{"formula": "Pd5YLaGe2(001) surface", "sg": "P4/mmm, no. 123", "xc": "ML-DFT-r2SCAN", "surface energy [J/m2]": 1.15}
{"formula": "CoGaTaS5", "sg": "P1", "case": "(100) surface", "xc": "ML-r2SCAN+rVV10", "surface energy [J/m2]": 0.27}
{"formula": "Sr4GeTe2(101) surface", "sg": "I-42d, no. 122", "xc": "ML-DFT-r2SCAN", "surface energy [J/m2]": 0.57}
{"formula": "Pr2PdGa7", "sg": "P-4m2", "case": "(110) surface", "xc": "ML-DFT-PBEsol", "surface energy [J/m2]": 1.02}
{"formula": "IrCo5(151) surface", "sg": "Cmmm, no. 65", "xc": "ML-DFT-r2SCAN", "surface energy [J/m2]": 2.52}
{"formula": "MgIn2CrF6", "sg": "I4/mmm", "case": "(107) surface", "xc": "ML-r2SCAN+U", "surface energy [J/m2]": 0.35}
{"formula": "BeGeF6(01-12) surface", "sg": "R-3, no. 148", "xc": "ML-r2SCAN+rVV10", "surface energy [J/m2]": 0.52}
{"formula": "scandium thiophosphate (ScPS4)", "sg": "Pnna, no. 52", "case": "(010) surface", "xc": "ML-r2SCAN+rVV10", "surface energy [J/m2]": 0.21}